Neural-network predictions for known or invented materials (not calculations)

Compound  Symmetry  Method  Formation energy with spin-orbit coupling [eV/atom]
rhombohedral Y₂Si₇O₂  R3̄m, #166  ML-DFT (r2SCAN)  -1.30
triclinic Rb₁₀H₁₀N₂NaO₄USe₂  P1̄, #2  ML-r²SCAN+rVV10  -1.09
orthorhombic SrSb₂  Cmm2, #35  ML-r²SCAN+rVV10  -0.78
ZrMo5Ga6  Immm  ML-DFT (r2SCAN)  -0.18